Compound  Space group  Theory  A^U
SrCaSi  Cm  ML-r²SCAN  0.41
ScInTeO6  P3m1  ML-r²SCAN  0.190
Ca4Ti4C11  Pm  ML-r2SCAN+U  1.24
Pt3AuHf4  P4/mmm  ML-r²SCAN  1.83
Ta2AcSi2  P4/mbm  ML-r²SCAN  0.35
Ti4C2PSe  P-6m2  ML-r²SCAN  0.090
Li2Mg2SiTeSe3S  P-1  ML-r²SCAN  0.95
Y5HfMg5Zr8  P4/nmm  ML-r²SCAN  1.69
Cu2AlFeO4  P-3m1  ML-r2SCAN+U  2.32
Ba2NbMoN5  Cmc21  ML-r²SCAN  2.09
NAgZn4  P6/mmm  ML-r²SCAN  2.24
Cu3Pt7  C2/m  ML-r²SCAN  0.53